Approximate values from a learned model for materials that may not exist (not first-principles results)

formula, symmetry, method, formation energy per atom [eV/atom]
Nb2VPt, P42/mmc, ML-r2SCAN, -0.45